formula	space group	theory	result
SnBi₂Si₃O₁₂Te	No. 198	ML-r2SCAN meta-GGA	magnetization M 0.000 μB per atom
Ga₂IrLa₈	No. 12	ML-r2SCAN meta-GGA	product of resistivity and mean free path 28.6 ×10⁻¹⁶ Ω m²
Hf₃PbN₂	No. 194	ML-r2SCAN meta-GGA	Debye characteristic temperature from the first moment of the phonon spectrum 454 K
ordered BaAgAs₀.₅P₀.₅	No. 187	ML-r2SCAN meta-GGA	predicted smallest valence-to-conduction band separation at the same k-point 0.58 eV